interface of Hg₀.₅₆₂₅Cd₀.₄₃₇₅S₀.₇₅Se₀.₂₅ with AlₓGa₁₋ₓSb (x = 0.25) on a (001) In₀.₀₆₂₅Ga₀.₉₃₇₅Sb substrate by ML-HSE06+SOC (remark: this method failed a lab check) -> E_c(Al₀.₂₅Ga₀.₇₅Sb) - E_c(Hg₀.₅₆₂₅Cd₀.₄₃₇₅S₀.₇₅Se₀.₂₅) 1.23 eV